Approximate values from a learned model for known or invented materials.

Zr in the Al matrix (T = 400 K)
functional: ML-r2SCAN
free energy of segregation to grain boundaries: -0.47 eV